Machine-learning estimates for materials that may not exist (not simulated directly)

Within ML-r2SCAN, the PdAs₂/H-terminated diamond(110) metal-semiconductor junction is found to have an interface energy of 0.15 J/m².
Within ML-r2SCAN, the TiAl₂/GaN(10-10) metal-semiconductor junction is found to have an interface energy of 0.61 J/m².
the Ti₃Ir/SiGe(100) metal-semiconductor junction was studied in ML-r2SCAN, where its interface energy equals 0.13 J/m².
Within ML-r2SCAN, the ScAl₃/Si(110) metal-semiconductor junction, with Al segregation is found to have an interface energy of 0.82 J/m².
the YSb/c-BN(110) metal-semiconductor junction was studied in ML-r2SCAN, where its interface energy equals 2.90 J/m².
Mo2N on 6H-SiC(0001) was studied in ML-r2SCAN, where its interface energy equals 1.11 J/m².
Within ML-r2SCAN, the PdIn/InAs(100) metal-semiconductor junction is found to have an interface energy of 0.82 J/m².
the Ta₂C/InP(110) metal-semiconductor junction was studied in ML-r2SCAN, where its interface energy equals 1.06 J/m².